Learned estimates of DFT results for known or invented materials (not calculations).

Within ML-r2SCAN meta-GGA, Pd7InCd2 in I4/mmm is found to have an interband ε2 (2 eV) of 18.1.

cubic LaS$_2$ in Fm$\bar{3}$m was studied in ML-r2SCAN meta-GGA, where its interband ε2 (2 eV) equals 0.573.

tetragonal Zr$_3$VPt$_{12}$ in P4/mmm was studied in ML-r2SCAN meta-GGA, where its interband ε2 (2 eV) equals 35.1.

tetragonal Hf$_5$OsSb$_2$ in I4/mcm was studied in ML-r2SCAN meta-GGA, where its interband ε2 (2 eV) equals 17.0.

Within ML-r2SCAN meta-GGA, triclinic Al$_2$Nb$_6$Mn in P$\bar{1}$ is found to have an interband ε2 (2 eV) of 25.9.

La2ThSnN in P4/mmm was studied in ML-r2SCAN+rVV10, where its interband ε2 (2 eV) equals 12.7.

Within ML-r2SCAN meta-GGA, tetragonal LaPdGePt$_2$ in I4mm is found to have an interband ε2 (2 eV) of 16.7.

Within ML-r2SCAN meta-GGA, tetragonal TiV$_4$Mo$_3$ in P4/mmm is found to have an interband ε2 (2 eV) of 27.1.